# Learned estimates of DFT results for real and hypothetical materials

[ML-r2SCAN] AgAl(SeO4)2 (P4/m): atomic volume = 13.1 Å3/atom
[ML-r2SCAN] BaMgNi2Sn2 (P-3m1, no. 164): atomic volume = 22.3 Å3/atom
[ML-r2SCAN+rVV10] Ni4MoS8 (P-3m1): atomic volume = 16.2 Å3/atom
[ML-r2SCAN] Sc13Al8In2Ni3 (P-6, no. 174): atomic volume = 19.3 Å3/atom
[ML-r2SCAN] HgSe2S4 (C2): atomic volume = 26.6 Å3/atom
[ML-r2SCAN] Co2C (P63/mmc, no. 194): atomic volume = 8.91 Å3/atom
[ML-r2SCAN+U] Ca2MnNb2O8 (C2/c): atomic volume = 12.7 Å3/atom
[ML-r2SCAN+rVV10] Cs2CuSe6 (P-1, no. 2): atomic volume = 31.8 Å3/atom
[ML-r2SCAN] Zr12Ta5Hf16O2 (P-3m1, no. 164): atomic volume = 20.6 Å3/atom
[ML-r2SCAN] FeW9CO24 (C2/m, no. 12): atomic volume = 12.4 Å3/atom
[ML-r2SCAN] CaCoIr2Zn4 (R-3m, no. 166): atomic volume = 16.1 Å3/atom
[ML-r2SCAN] Ge8GaAl2 (Immm, no. 71): atomic volume = 21.8 Å3/atom